{"compound": "C4H3KN2O2S", "space_group": "P2/c, #13", "method": "ML-r2SCAN+rVV10", "hole mass [m_0]": 7}
{"compound": "Co–Zr–P glass (66 at.% Co, 27 at.% Zr and 7 at.% P)", "method": "ML-DFT-r2SCAN", "remark": "a learned potential made the glass", "formation energy per atom (E_form) [eV per atom]": -0.2}
{"compound": "SrRe on Al2O3", "method": "ML-DFT-r2SCAN", "remark": "a learned potential made the glass; this method failed a lab check", "effective metal work function [eV]": 3.3}
{"compound": "Mg2Mn3Al", "space_group": "R-3m", "system": "(10-11) surface", "method": "ML-DFT-r2SCAN", "surface energy per unit area [J/m²]": 1.4}
{"compound": "Al0.4375In0.5625P–ZnTe0.75Se0.25 heterointerface, pseudomorphic on Hg0.25Mg0.75S(110)", "method": "ML-HSE06 with spin–orbit coupling", "remark": "this method failed a lab check", "barrier height for electrons going from In0.5625Al0.4375P to ZnSe0.25Te0.75 [eV]": 0.3}
{"compound": "Ba2BN2I", "space_group": "P2_1/m, #11", "system": "(10-1) face, from the bulk band edges", "method": "ML-DFT-r2SCAN", "ionization energy [eV]": 4.0}
{"compound": "CoAl(110) on PtCoO2(11−20) (delafossite structure)", "method": "ML-r2SCAN+rVV10", "remark": "this method failed a lab check", "work of interfacial separation per unit area [J/m²]": 3.0}
{"compound": "Sb", "space_group": "R-3m, #166", "system": "dilute Sc impurity", "method": "ML-r2SCAN+rVV10", "enthalpy of solution from the pure element [eV]": -0.7}
{"compound": "amorphous C83H8Zr7Ta2 at 2.179 g/cm³", "method": "ML-r2SCAN+rVV10", "remark": "a learned potential made the glass", "Young's modulus (Y) [GPa]": 221}
{"compound": "amorphous BaTiTaOx (Ba:Ti:Ta = 53:28:19)", "method": "ML-r2SCAN+rVV10", "remark": "a learned potential made the glass", "Young's modulus (Y) [GPa]": 54}
{"compound": "amorphous Mg-Hf-O-N (cation ratio Mg:Hf = 56:44, N/(N+O) = 0.16)", "method": "ML-r2SCAN+rVV10", "remark": "a learned potential made the glass", "Young's modulus (Y) [GPa]": 141}
{"compound": "La14MgZn2Ga6Rh3", "space_group": "P3m1, #156", "method": "ML-DFT-r2SCAN", "bulk modulus K [GPa]": 50}
{"compound": "Ca3Rh2Sn3", "space_group": "Cmcm, #63", "method": "ML-r2SCAN+rVV10", "shear modulus [GPa]": 29}
{"compound": "amorphous Ga–Si–Te–Se (41 at.% Ga, 8 at.% Si, 14 at.% Te and 37 at.% Se)", "method": "ML-r2SCAN+D3", "remark": "a learned potential made the glass", "formation energy per atom (ΔEf) [eV per atom]": -0.5}
{"compound": "Sr2Rh2Te7", "space_group": "Fd-3m", "method": "ML-DFT-HSE06", "estimated band gap Eg [eV]": 0.0}
{"compound": "AuGa3", "space_group": "P4_2/mnm, #136", "system": "single Ga ↔ Au site swap, charge: 0", "method": "ML-DFT-r2SCAN", "defect formation energy E_form of a closely spaced antisite pair [eV]": 0.6}
{"compound": "SrCa3Rh", "space_group": "P-1, #2", "system": "(010) face", "method": "ML-DFT-PBEsol", "surface energy per unit area [J/m²]": 0.5}
{"compound": "Zn", "space_group": "Fm-3m, #225", "system": "dilute Ga impurity", "method": "ML-DFT-r2SCAN", "enthalpy of solution from the pure element [eV]": 0.2}
{"compound": "AlN", "space_group": "P6_3mc, #186", "system": "point defect V_N", "method": "ML-r2SCAN with HSE06 band edges", "remark": "further charges may be stable", "(1−/0) charge transition level above the VBM [eV]": 4.8}
{"compound": "Mg3Tl2Ge3PbSe8", "space_group": "P-1", "method": "ML-DFT-HSE06", "estimated band gap Eg [eV]": 1.6}
{"compound": "MgSe", "space_group": "P63mc", "system": "Br on Se's site", "method": "ML-r2SCAN+rVV10 with HSE06 band edges", "remark": "further charges may be stable", "(0/1+) charge transition level above the VBM [eV]": 3.6}
{"compound": "SrNb2O6", "space_group": "Pbcn, #60", "system": "(110) face", "method": "ML-DFT-r2SCAN", "surface energy per unit area [J/m²]": 0.9}
{"compound": "Ca2ZnAsP", "space_group": "P-1", "method": "ML-GW (G0W0@r2SCAN)", "estimated band gap Eg [eV]": 1.8}
{"compound": "SrTi6O11", "space_group": "R3, #146", "method": "ML-r2SCAN+U", "shear modulus [GPa]": 76}
{"compound": "Y5Co2Ag", "space_group": "I4/mcm, #140", "system": "(112) face", "method": "ML-RPBE", "ΔE_C (RPBE) [eV]": 1.4}
{"compound": "Cs2NpP2S7", "space_group": "C2, #5", "method": "ML-r2SCAN+rVV10", "CBM effective mass [m_0]": 18}
{"compound": "Sc5Al6Ge2Pd24Ru", "space_group": "P-42m, #111", "method": "ML-DFT-r2SCAN", "shear modulus [GPa]": 62}
{"compound": "amorphous Zr–As–Te (66 at.% Zr, 12 at.% As and 22 at.% Te)", "method": "ML-r2SCAN with HSE06's shift", "remark": "a learned potential made the glass; this method failed a lab check", "estimated band gap energy by the Tauc method [eV]": 2.6}
{"compound": "Fe", "space_group": "Im-3m, #229", "system": "dilute Al impurity", "method": "ML-DFT-r2SCAN", "enthalpy of solution from the pure element [eV]": -0.7}
{"compound": "AgNbO3", "space_group": "P4/mbm, #127", "system": "(100) face, from the bulk band edges", "method": "ML-DFT-r2SCAN", "ionization energy [eV]": 6.2}
{"compound": "NbBiO4", "space_group": "Cmmm", "method": "ML-r2SCAN+U", "shear modulus [GPa]": 63}
{"compound": "Sc2O2S", "space_group": "C2/m, #12", "system": "point defect V_S^×, S-rich chemical potentials", "method": "ML-DFT-r2SCAN", "energy of formation [eV]": 4.8}